- trigonal CaGaSnH [P3m1]: ML-r²SCAN cohesive energy with spin-orbit coupling 3.09 eV/atom
- monoclinic Rb$_{2}$In$_{2}$SnSe$_{6}$ [C2/m]: ML-r2SCAN+rVV10 cohesive energy with spin-orbit coupling 3.22 eV/atom
- monoclinic Pt$_{3}$FeSi [Pm]: ML-r²SCAN cohesive energy with spin-orbit coupling 5.40 eV/atom
- monoclinic Ca$_{2}$K$_{5}$Bi$_{5}$ [C2/m]: ML-r2SCAN+rVV10 cohesive energy with spin-orbit coupling 2.25 eV/atom
- monoclinic AgNb$_{2}$Te$_{4}$ [C2/m]: ML-r²SCAN cohesive energy with spin-orbit coupling 3.82 eV/atom
- tetragonal Mg$_{3}$Ir$_{2}$Pt [P4/mmm]: ML-r²SCAN cohesive energy with spin-orbit coupling 4.31 eV/atom
- monoclinic CuIn$_{2}$Te$_{2}$S$_{2}$ [C2]: ML-r2SCAN+rVV10 cohesive energy with spin-orbit coupling 3.20 eV/atom
- Zn4Si [C2/m]: ML-r²SCAN cohesive energy with spin-orbit coupling 1.99 eV/atom
- RhNi12Au3 [P4/mmm]: ML-r²SCAN cohesive energy with spin-orbit coupling 4.35 eV/atom
- Mg18Sc6Nb4MoW3 [P3]: ML-r²SCAN cohesive energy with spin-orbit coupling 3.36 eV/atom
- tetragonal ScHf$_{2}$Ni$_{9}$ [P4/mmm]: ML-r²SCAN cohesive energy with spin-orbit coupling 5.22 eV/atom
- monoclinic MnNb$_{3}$AlGePd [P2/m]: ML-r²SCAN cohesive energy with spin-orbit coupling 5.21 eV/atom
- orthorhombic NiAu$_{2}$Te$_{2}$ [Ibam]: ML-r²SCAN cohesive energy with spin-orbit coupling 3.20 eV/atom
- hexagonal PdAuO$_{2}$ [P6$_{3}$/mmc]: ML-r²SCAN cohesive energy with spin-orbit coupling 3.65 eV/atom
- monoclinic KGaI$_{3}$ [P2$_{1}$/m]: ML-r2SCAN+rVV10 cohesive energy with spin-orbit coupling 2.47 eV/atom
- monoclinic NbIr$_{8}$Ga$_{2}$ [C2/m]: ML-r²SCAN cohesive energy with spin-orbit coupling 6.07 eV/atom